About these data: all values are estimated by a machine-learned model of the named method and are neither calculated nor measured. Some random noise has been added.

Here the Eb for neutral defects (isolated defects minus complex) for a substitutional tin impurity at the yttrium site complexed with an interstitial gold atom in C-type yttrium(III) oxide is given by ML-DFT-HSE06 as 3.5 eV.
With the ML-DFT-r2SCAN functional, the best-site segregation energy for interstitial Sc at the interface of Ge(100) with an overlayer of Lu0.8Nb0.2O1.7 (remark: an idealized interface; a learned potential made the glass) works out to about -5.28 eV.
Evaluating the complex binding energy (isolated defects minus complex) for neutral pair from neutral constituents for a nearest-neighbor P(Ga)–Sb(Ga) pair in zinc-blende gallium monoarsenide (F-43m, #216) with ML-DFT-HSE06 gives 0.86 eV.
We report the ML-DFT-HSE06 binding energy (positive if they attract) (between neutral defects) for the V_S–Fe_i center in cubic zinc monosulfide as 2.4 eV.
Within the ML-DFT-HSE06 approximation, the trapping energy (energy released when the neutral cluster binds one more neutral interstitial) for the defect in diamond-cubic Ge (Fd-3m) made by adding a single H interstitial to a vacant site bordered by four Ga in substitutional positions takes the value about 2.0 eV.
For reference, the ML-DFT-r2SCAN dopant segregation energy (best interface site relative to the semiconductor interior, negative if the interface is preferred) for one Nb atom in an interstitial position in the interfacial region of NbO (relaxed from COD 1010410)/Ge(111) (remark: an idealized interface) is about -4.24 eV.
With exchange and correlation described by ML-DFT-HSE06, the pairing energy (neutral defects, energy released on pairing) for the sulfur–ruthenium complex (SGe–RuGe) in diamond-cubic germanium (Fd-3m, no. 227) is 1.5 eV.
The value we adopt for the ML-DFT-r2SCAN segregation energy (final minus initial energy as the dopant leaves the semiconductor interior for the best interface site) of the C-on-Si substitution at the interface between Pd2Ga and Si(110) (remark: an idealized interface) is -0.6 eV.
The predicted segregation energy (best interface site versus semiconductor bulk, negative values favour pile-up) for the Sn-on-Si substitution placed at the Rh (fcc)-on-SiGe(100) interface (remark: an idealized interface), using ML-DFT-r2SCAN, is -0.1 eV.
